Surrogate-model predictions

Pn-3m SiC2N4(100) on P42/mnm ZnF2(100) | ML-predicted r²SCAN+rVV10 | W$_{sep}$ 1.23 J m⁻²
Ni$_3$Sn$_4$(001) (C2/m)/OsP$_2$(101) (Pnnm) | ML-predicted r²SCAN+rVV10 (remark: this method failed a lab check: work of separation) | W$_{sep}$ 2.33 J m⁻²
PdP$_2$O$_6$(010) (Pmna)/LaSF(001) (P4/nmm) | ML-predicted r²SCAN+rVV10 | W$_{sep}$ 0.63 J m⁻²
TaIr$_3$(111) (Pm$\bar{3}$m)/GaAs(110) (F$\bar{4}$3m) | ML-predicted r²SCAN+rVV10 (remark: this method failed a lab check: work of separation) | W$_{sep}$ 2.61 J m⁻²
PtSi(100) (Pnma)/ZrSiS(001) (P4/nmm) | ML-predicted r²SCAN+rVV10 | W$_{sep}$ 0.84 J m⁻²
TbHg(100) (Pm$\bar{3}$m)/IrO$_2$(110) (P4$_2$/mnm) | ML-predicted r²SCAN+rVV10 | W$_{sep}$ 5.76 J m⁻²
Sc$_2$Te$_3$(001) (Fddd)/CaS(100) (Fm$\bar{3}$m) | ML-predicted r²SCAN+rVV10 | W$_{sep}$ 0.43 J m⁻²
ZnGeP$_2$(100) (I$\bar{4}$2d)/MgS(100) (Fm$\bar{3}$m) | ML-predicted r²SCAN+rVV10 | W$_{sep}$ 0.44 J m⁻²